amorphous Nb0.9In0.1O2.4/InP was studied in ML-r2SCAN with hybrid band edges (remark: a learned potential made the glass; this method failed a lab check), where its CBO (insulator relative to the semiconductor) equals 1.3 eV.

amorphous Ni0.7Be0.3O/GaN was studied in ML-r2SCAN with hybrid band edges (remark: a learned potential made the glass; this method failed a lab check), where its CBO (insulator relative to the semiconductor) equals 1.4 eV.

Within ML-r2SCAN with hybrid band edges, amorphous Al0.7Ta0.3O1.54N0.17/GaAs (remark: a learned potential made the glass; this method failed a lab check) is found to have a CBO (insulator relative to the semiconductor) of 1.7 eV.

Within ML-r2SCAN with hybrid band edges, amorphous TaO1.82N0.45/Si (remark: a learned potential made the glass; this method failed a lab check) is found to have a CBO (insulator relative to the semiconductor) of 0.3 eV.

Within ML-r2SCAN with hybrid band edges, amorphous Hf0.9Ca0.1O1.9/GaAs (remark: a learned potential made the glass; this method failed a lab check) is found to have a CBO (insulator relative to the semiconductor) of 2.2 eV.

amorphous Ti0.7Sc0.3O1.13N0.48 on 4H-SiC was studied in ML-r2SCAN with hybrid band edges (remark: a learned potential made the glass; this method failed a lab check), where its CBO (insulator relative to the semiconductor) equals -0.8 eV.

Within ML-r2SCAN with hybrid band edges, amorphous La0.8Si0.2O1.6/InP (remark: a learned potential made the glass; this method failed a lab check) is found to have a CBO (insulator relative to the semiconductor) of 2.9 eV.

Within ML-r2SCAN with hybrid band edges, amorphous Pr0.6Al0.4O1.5 on GaN (remark: a learned potential made the glass; this method failed a lab check; 4f levels left out) is found to have a CBO (insulator relative to the semiconductor) of 1.9 eV.

amorphous In2Hf2O7/InP was studied in ML-r2SCAN with hybrid band edges (remark: a learned potential made the glass; this method failed a lab check), where its CBO (insulator relative to the semiconductor) equals 0.8 eV.

Within ML-r2SCAN with hybrid band edges, amorphous Ga0.6Ti0.4O1.46N0.16/GaN (remark: a learned potential made the glass; this method failed a lab check) is found to have a CBO (insulator relative to the semiconductor) of 1.0 eV.

Within ML-r2SCAN with hybrid band edges, amorphous Ho2O3/single-layer WSe2 (remark: a learned potential made the glass; this method failed a lab check; 4f levels left out) is found to have a CBO (insulator relative to the semiconductor) of 2.5 eV.

amorphous Hf0.9Be0.1O1.9/single-layer MoS2 was studied in ML-r2SCAN with hybrid band edges (remark: a learned potential made the glass; this method failed a lab check), where its CBO (insulator relative to the semiconductor) equals 2.4 eV.